Task: estimate the ML-r2SCAN with hybrid band edges result for a-Y$_{0.6}$Al$_{0.4}$O$_{1.09}$N$_{0.27}$ on SiGe (remark: a learned potential made the glass; this method failed a lab check).
Answer: electron tunneling barrier 1.8 eV

Task: estimate the ML-r2SCAN with hybrid band edges result for a-GaO$_{1.09}$N$_{0.27}$ on 4H-SiC (remark: a learned potential made the glass; this method failed a lab check).
Answer: electron tunneling barrier -1.2 eV